Estimates from a network trained on simulations for materials that may not exist (not calculations).

Formula & Theory & Remark & Barrier height Φ_Bn [eV] \\
\hline
Cr2AlC(0001) (P63/mmc)/Te(10-10) (P3121) interface & ML-r2SCAN+rVV10 with HSE06 band edges & this method failed a lab check & 0.28 \\
P63/mmc Ti3AlC2(0001) on F-43m InP(110) & ML-r2SCAN+rVV10 with HSE06 band edges & this method failed a lab check & 0.24 \\
WSi2(110) (I4/mmm)/BaSe(100) (Fm-3m) interface, lattice match 2 & ML-r2SCAN+rVV10 with HSE06 band edges & this method failed a lab check & 0.68 \\
Nb3Si(100) (P42/n)/Y2SiO5(10-1) (C2/c) interface & ML-r2SCAN+rVV10 with HSE06 band edges & this method failed a lab check & 1.74 \\
Ti2AlN(0001) (P63/mmc)/RbErS2(0001) (R-3m) interface & ML-r2SCAN+rVV10 with HSE06 band edges & this method failed a lab check; 4f levels left out & 3.02 \\
NbSe2(0001) (P63/mmc)/Sr2PdO3(001) (Immm) interface & ML-r2SCAN+rVV10 with HSE06 band edges & this method failed a lab check & 1.07 \\
PdGe(101) (Pnma)/InS(010) (Pnnm) interface & ML-r2SCAN+rVV10 with HSE06 band edges & this method failed a lab check & 0.96 \\
Ni2In3(10-10) (P-3m1)/AgScSe2(10-10) (P-3m1) interface & ML-r2SCAN+rVV10 with HSE06 band edges & this method failed a lab check & 0.66 \\
Pt2Si(112) (I4/mmm)/ZnSnSb2(100) (I-42d) interface & ML-r2SCAN+rVV10 with HSE06 band edges & this method failed a lab check & 0.34 \\
CoSn2(100) (I4/mcm)/ZrMo2O8(11-1) (C2/c) interface & ML-r2SCAN+rVV10 with HSE06 band edges & this method failed a lab check & 0.46 \\
Co2MnGa(110) (Fm-3m)/Cu2HgSiTe4(001) (I-42m) interface & ML-r2SCAN+rVV10 with HSE06 band edges & this method failed a lab check & 0.38 \\
Pnma Co2Si(101) on P-4m2 InGaP2(112) [zincblende (110)] & ML-r2SCAN+rVV10 with HSE06 band edges & this method failed a lab check & 0.73 \\
Ag(100) (Fm-3m)/BaCO3(101) (Pnma) interface, lattice match 2 & ML-r2SCAN+rVV10 with HSE06 band edges & this method failed a lab check & 2.95 \\
Cu6Sn5(100) (C2/c)/GaF3(11-20) (R-3c) interface, lattice match 3 & ML-r2SCAN+rVV10 with HSE06 band edges & this method failed a lab check & 1.06 \\
NbSi2(10-11) (P6222)/AlSb(110) (F-43m) interface & ML-r2SCAN+rVV10 with HSE06 band edges & this method failed a lab check & 0.90 \\
HfRu(100) (Pm-3m)/In2O3(100) (Ia-3) interface & ML-r2SCAN+rVV10 with HSE06 band edges & this method failed a lab check & -0.62 \\
TaP(001) (I41md)/Ge(111) (Fd-3m) interface, lattice match 3 & ML-r2SCAN+rVV10 with HSE06 band edges & this method failed a lab check & 0.63 \\
Im-3m Ta(110) on I4/m Ba2CaWO6(001) & ML-r2SCAN+rVV10 with HSE06 band edges & this method failed a lab check & 0.42 \\
Sm(0001) (P63/mmc)/AlNbO4(001) (C2/m) interface & ML-r2SCAN+rVV10 with HSE06 band edges & this method failed a lab check; 4f levels left out & 0.34 \\
AlTi4N3(0001) (P63/mmc)/Cu3AsS4(010) (Pmn21) interface & ML-r2SCAN+rVV10 with HSE06 band edges & this method failed a lab check & 0.41 \\
TmAu(110) (Pm-3m)/ScAl3C3(0001) (P63/mmc) interface & ML-r2SCAN+rVV10 with HSE06 band edges & this method failed a lab check; 4f levels left out & 0.48 \\
Fm-3m Au(110) on Fd-3m ZnAl2O4(110), fit 4 & ML-r2SCAN+rVV10 with HSE06 band edges & this method failed a lab check & 2.80 \\
WC(10-10) (P-6m2)/SrNiF6(11-20) (R-3m) interface & ML-r2SCAN+rVV10 with HSE06 band edges & this method failed a lab check & 0.57 \\
FePt(001) (P4/mmm)/TeO2(100) (P41212) interface & ML-r2SCAN+rVV10 with HSE06 band edges & this method failed a lab check & 1.94 \\
Co2FeAl(111) (Fm-3m)/SrMg2N2(0001) (P-3m1) interface & ML-r2SCAN+rVV10 with HSE06 band edges & this method failed a lab check & 1.29 \\
CoSi(100) (P213)/ZrO2(001) (P42/nmc) interface & ML-r2SCAN+rVV10 with HSE06 band edges & this method failed a lab check & 1.25 \\
MoO2(100) (P21/c)/Pb3O4(100) (Pbam) interface & ML-r2SCAN+rVV10 with HSE06 band edges & this method failed a lab check & 0.02 \\
P6/mmm YSi2(11-20) on P-3m1 La2O3(0001) & ML-r2SCAN+rVV10 with HSE06 band edges & this method failed a lab check & 1.76 \\
ScAl3(111) (Pm-3m)/SrCaSi(001) (Pnma) interface & ML-r2SCAN+rVV10 with HSE06 band edges & this method failed a lab check & 0.47 \\
R32 Ni3S2(01-12) on Fddd Sc2Se3(001) & ML-r2SCAN+rVV10 with HSE06 band edges & this method failed a lab check & 0.50 \\
TiSi2(001) (Fddd)/BaZrN2(001) (P4/nmm) interface & ML-r2SCAN+rVV10 with HSE06 band edges & this method failed a lab check & 0.07 \\
Fm-3m Al(100) on Pmn21 Cu2CdSiSe4(010) & ML-r2SCAN+rVV10 with HSE06 band edges & this method failed a lab check & 0.31 \\